Estimates, from a fitted model

# ML-estimated rigidity modulus [GPa]; ML-estimated formation enthalpy per atom [eV/atom]; ML-estimated mean atomic volume [Å³]
Ti₂CaMg₂Ge₂O₁₁, 69, -2.86, 11.29
Ga₀.₉Ir₀.₁, 40.7, -0.23, 17.34
SrY₂Al₂O₇, 109, -3.65, 11.27
Al₀.₈Co₆.₃₂V₀.₄₄W₀.₄₄, 88, -0.11, 11.56
MnTaNi, 91, -0.23, 13.57
Tb₃O₄, 63, -3.84, 15.10
Sr₂TiSiO₆, 119, -3.39, 11.03
Ta₂AlN [P6₃/mmc, No. 194], 112, -0.77, 13.59